compound & symmetry & functional & cell volume per atom [A^3/atom] \\
\hline
Sn$_4$BS$_3$ & R$\bar{3}$m, #166 & ML-GGA-PBEsol & 23.3 \\
Rb$_2$Hf$_2$S$_5$ & Cmce, #64 & ML-r2SCAN+rVV10 & 25.8 \\